Values estimated by a neural network (not simulated directly).

compound	symmetry	functional	remark	estimated band gap [eV]
triclinic InRe6WC6N6	P1, No. 1	ML-r2SCAN	-	0.00
La4Sb3S	Cmmm	ML-r2SCAN	-	0.00
triclinic Li4FeSbTe2O12	P1, No. 1	ML-r2SCAN+U	-	2.38
cubic LaYAg2B4	Fm-3m, No. 225	ML-r2SCAN	-	0.00
orthorhombic SrPr4Al4TiO15	Pmma, No. 51	ML-r2SCAN	4f levels left out	2.98
Ca6CuZn	I4/mmm	ML-r2SCAN	-	0.00
rhombohedral Zr3N2Te2	R-3m, No. 166	ML-r2SCAN+D4	-	0.00
Mg5Si2O8F2	P21/c	ML-r2SCAN+rVV10	-	5.89
K2Li2TeSe	P4mm	ML-r2SCAN+rVV10	-	2.98
monoclinic Mn3FeCl8	C2/m, No. 12	ML-r2SCAN+U+rVV10	-	3.07
ZrRhAs4	P6222	ML-r2SCAN	-	0.00
Ba2CaPuO6	C2/m	ML-r2SCAN+U	-	1.37
C6H5IN2O2	Pna21	ML-r2SCAN+rVV10	-	2.34
trigonal La3Sc8Mn3As4N4	P321, No. 150	ML-r2SCAN	-	0.00
tetragonal Sm2SbSi6N11	P4bm, No. 100	ML-r2SCAN+D4	4f levels left out	2.84
hexagonal Ti2Be3Ge	P63/mmc, No. 194	ML-r2SCAN	-	0.00